Neural-network predictions for materials that may not exist (not calculations):

ML-r²SCAN gives CaIrN2PZr2 (space group No. 123) a magnetic moment of 0.000 Bohr magnetons per atom. ML-r2SCAN+U shifted to the HSE06 gap gives LiCrF4 (space group Cmmm) an Abbe's number of 67. ML-r2SCAN+SOC gives ordered W0.5Mo0.5Se1.5S0.5 (space group No. 156) a VB spin-splitting coefficient α of 0.5409 eV Å. ML-r2SCAN+rVV10 gives ordered In0.5Ga0.5WO2 (space group No. 174) a magnetic moment of 0.000 Bohr magnetons per atom. ML-r²SCAN gives TiTaGe2As2 (space group P4mm) an absorptive part of the interband relative permittivity at 0.5 eV of 27.1. ML-r²SCAN predicts that ordered Ca0.75Sr2.25AlO4F (space group No. 89) has a Pugh's ratio B/G of 1.61. ML-r2SCAN+rVV10 predicts that C16H12BrHfN2O3S (space group P-1) has a hole density-of-states effective mass of 8.4 m_0. ML-r²SCAN gives AuB2Mg2Rh5 (space group No. 127) a R(633 nm) of 55.9 %.